Learned estimates of DFT results for known or invented materials (not first-principles results)

## Pd2ZrSb (P4/mmm)
ML-r2SCAN meta-GGA results
plasma frequency ωp: 4.63 eV